Surrogate-model predictions

crystal & space group & system & method & remark & result \\
\hline
SiC & - & 0 state of interstitial W, 3C & ML-r2SCAN & - & energy barrier for diffusion (excluding formation) 2.21 eV \\
HfO2 & Pca21 & single P atom replacing O immediately neighbouring an interstitial O atom & ML-HSE06 & shallow levels aren't counted & transition level below conduction band (+3/+1) 3.19 eV \\